Machine-learning estimates, not calculations

We ran surrogate r2SCAN+rVV10 on LaCu2(10-11)/PdGe(101) and found that its work of separation is 2.42 J/m².
When ScSi(010)/Cr3C2(100) is calculated with surrogate r2SCAN+rVV10, the work of separation is 3.64 J/m².
When Ce(111) on a Ca-terminated CaZrO3(010) (orthorhombic perovskite structure) substrate is calculated with surrogate r2SCAN+rVV10 (remark: this method failed a lab check: a work of adhesion's change between two substrates), the work of separation is 1.35 J/m².
When C2/m Al2O3(100) on I4mm Pb2ZrTiO6(100) [perovskite (110)] is calculated with surrogate r2SCAN+rVV10, the work of separation is 0.85 J/m².
We ran surrogate r2SCAN+rVV10 on PdCoO2(01-15)/Pt3Ge(101) and found that its work of separation is 2.58 J/m².
When TiIr3(100)/WO3(001) is calculated with surrogate r2SCAN+rVV10 (remark: this method failed a lab check: work of separation), the work of separation is 1.76 J/m².
We ran surrogate r2SCAN+rVV10 on Ag(110)/AcH2(111) and found that its work of separation is 1.57 J/m².
When ZrSi2(010)/β-W(111) is calculated with surrogate r2SCAN+rVV10, the work of separation is 5.15 J/m².